Surrogate-model predictions

Compound  Method  Remark  Work per unit area to separate the interface into two free surfaces [J/m²]
Pm-3m TmTl(110)/P-4m2 InGaAs2(100) [zincblende (110)] junction  estimated r²SCAN+rVV10  this method failed a lab check: work of separation  1.59
P6/mmm FeSn(10-10) on Fm-3m Cu(100)  estimated r²SCAN+rVV10  -  2.36
P-3m1 La2O2Se(0001)/I41/amd ScVO4(101) junction  estimated r²SCAN+rVV10  -  1.16
Pmc21 ScAlN2(010) [wurtzite (10-10)]/P21/c Ba3P14(010) junction  estimated r²SCAN+rVV10  -  1.13
R-3m RbSmO2(10-11) on R-3m MgAl2Se4(0001)  estimated r²SCAN+rVV10  -  0.23
Fm-3m Co2MnGa(100)/Fd-3m Si(110) junction  estimated r²SCAN+rVV10  this method failed a lab check: work of separation  3.75
Pm-3m ScAl3(100)/Pa-3 RuS2(100) junction  estimated r²SCAN+rVV10  this method failed a lab check: work of separation  2.28
P-3m1 Ti2O(10-10)/Ibam V6Si5(110) junction  estimated r²SCAN+rVV10  -  4.72
Pnna GeAsSe(001)/Fm-3m CaO(100) junction  estimated r²SCAN+rVV10  -  0.35
P42/mnm RuO2(101)/C2/m MgV2O6(001) junction  estimated r²SCAN+rVV10  this method failed a lab check: work of separation  1.37
P6/mmm LaZn5(10-10)/P-3m1 SrZn2P2(0001) junction  estimated r²SCAN+rVV10  this method failed a lab check: work of separation  1.65
P-43m Cu3TaTe4(100)/P-4m2 AlInP2(001) [zincblende (100)] junction  estimated r²SCAN+rVV10  -  0.98
P6/mmm LaGa2(10-11)/Imm2 Cu2SnTe3(010) junction  estimated r²SCAN+rVV10  -  1.35
Fm-3m Th(100)/Pnma Ca2GeO4(100) junction  estimated r²SCAN+rVV10  this method failed a lab check: work of separation  0.98
I-4 ZnAl2Se4(001)/I-42d CaGeN2(001) junction  estimated r²SCAN+rVV10  -  1.4
F-43m ZnS(110)/P-1 HfZrO4(001) [baddeleyite (001)] junction  estimated r²SCAN+rVV10  -  0.7